Estimated by a model fitted to DFT

Compound & Symmetry & System & Method & Result \\
\hline
fluorite-type CoSi2 & - & Mn(Si) diffusing via V(Si) & surrogate r2SCAN & long-range migration barrier 2.01 eV \\
β-Si3N4 & - & interstitial Bi atom [+3] & surrogate HSE06 & energy barrier for diffusion (excluding formation) 0.38 eV \\
InP & - & mobile interstitial Al, q = +1, zinc-blende & surrogate r2SCAN & migration barrier 1.25 eV \\
rhombohedral LaAlO3 & - & N in interstitial configuration in the +3 charge state & estimated HSE06 & energy barrier for diffusion (excluding formation) 1.09 eV \\
SiC & F-43m & Hf interstitial carrying total charge 0, 3C & ML-HSE06 & migration barrier 1.78 eV \\
In0.5Ga0.5As, with In and Ga in alternate (001) planes (the real alloy is mostly random) & - & Pt_int^0 & ML-r2SCAN & long-range migration barrier 0.49 eV \\
CdTe & F-43m & Y migration by the vacancy mechanism, zinc-blende, on Cd's site, paired with a vacancy of Cd, charge -1 & estimated HSE06 & activation energy for migration 1.28 eV \\
Al2O3 & C2/m & As interstitial carrying total charge +3, θ-phase & estimated r2SCAN & migration barrier 1.14 eV \\
BN & P63/mmc & +2 state of Ru in interstitial configuration, hexagonal & ML-estimated HSE06 & rate-limiting migration barrier 0.69 eV \\
GaP & F-43m & interstitially diffusing Au [-1], zinc-blende & ML-predicted HSE06 & migration barrier 0.72 eV \\
Co & P63/mmc & Si migration by the vacancy mechanism, hcp, on Co's site, paired with a vacancy of Co & estimated r2SCAN & migration barrier 0.78 eV \\
garnet Y3Al5O12 & - & +2 state of mobile interstitial Sr & ML-r2SCAN & activation energy for migration 1.29 eV \\
Ge & Fd-3m & mobile interstitial Sn with charge +1, diamond-cubic & estimated r2SCAN & energy barrier for diffusion (excluding formation) 1.04 eV \\
orthorhombic Si2N2O & - & diffusing Cr interstitials [0] & ML-r2SCAN & activation energy for migration 0.38 eV \\
Ga2O3 & C2/m & Nb_Ga-V_Ga pair with charge -1, β-phase & estimated r2SCAN & migration barrier 2.62 eV \\
rhombohedral YOF & - & Re interstitial [+1] & ML-HSE06 & activation energy for migration 1.8 eV \\